Neural-network predictions for materials that may not exist (not simulated directly)

formula & space group & theory & heat of formation with spin-orbit effects included [eV atom⁻¹] \\
\hline
monoclinic In$_{2}$Ca$_{3}$CO$_{15}$ & P2$_{1}$/m & ML-r2SCAN+rVV10 & -1.57 \\
orthorhombic PtRhTcGa & Pmmm & ML-r²SCAN & -0.35 \\